Machine-learning estimates, not calculations

Crystal  Functional  Remark  Ideal work of separation [J m⁻²]
P-3m1 MgBr2(0001) on Fm-3m BaF2(111)  surrogate r2SCAN+rVV10  -  0.2
P4/mmm CoPt(101) on P2/c ScTaO4(010)  surrogate r2SCAN+rVV10  this method failed a lab check: work of separation  1
Mo(110)/B-terminated Mo₂B(001)  surrogate r2SCAN+rVV10  this method has passed no lab check, and failed one on pairs that react  5.4
NbGa₃(101) deposited on ErMg(100)  surrogate r2SCAN+rVV10  -  3
P4/mbm Mo3B2(110) on Pnma YF3(010)  surrogate r2SCAN+rVV10  this method failed a lab check: work of separation  1
RbAu(110) deposited on KO(110)  surrogate r2SCAN+rVV10  -  0.4
SrF₂(110) deposited on NaInSe₂(101̄4)  surrogate r2SCAN+rVV10  -  0.6
InSe(0001) [P6₃/mmc] deposited on RbTmO₂(0001)  surrogate r2SCAN+rVV10  -  0.3
R-3m PtCoO2(01-12) on C2/m TiO(201)  surrogate r2SCAN+rVV10  -  3
NbP(001) deposited on NbSi₂(0001)  surrogate r2SCAN+rVV10  -  4.7
HfC(100) deposited on YNbO₄(010)  surrogate r2SCAN+rVV10  this method failed a lab check: work of separation  0.8
Nb₆C₅(110) deposited on WTe₂(001)  surrogate r2SCAN+rVV10  -  1.3
AlN(0001)B deposited on ZnO(101̄0)  surrogate r2SCAN+rVV10  -  2.7
Bi(0001) on Y-ended YB2(11−21) (aluminium diboride structure)  surrogate r2SCAN+rVV10  this method has passed no lab check, and failed one on pairs that react  1.3
ScRh₃(110) deposited on Bi₂MgO₆(110)  surrogate r2SCAN+rVV10  this method failed a lab check: work of separation  4.9
BeO(112̄0) deposited on CaMg₂Sb₂(101̄1)  surrogate r2SCAN+rVV10  -  0.4
LiPb(101̄1) deposited on RbCaF₃(100)  surrogate r2SCAN+rVV10  this method failed a lab check: work of separation  0.8
NdTe(100) deposited on Cu₂SnTe₃(010)  surrogate r2SCAN+rVV10  -  0.8
PdSi(101) deposited on InGaP₂(100) [zincblende (110)]  surrogate r2SCAN+rVV10  this method failed a lab check: work of separation  1.3
Fm-3m Cu(110) on P63/mmc GaSe(0001)  surrogate r2SCAN+rVV10  this method failed a lab check: work of separation  0.7
NbSi₂(0001) deposited on Co₂MnSi(211)  surrogate r2SCAN+rVV10  -  4.4
Sn(110) deposited on Ag(100)  surrogate r2SCAN+rVV10  -  1.7
ScB₁₂(110) deposited on Nb₃Au(110)  surrogate r2SCAN+rVV10  -  5.4
Hf(0001)/rutile-structured SiO₂(110)  surrogate r2SCAN+rVV10  this method failed a lab check: a work of adhesion's change between two substrates  2.2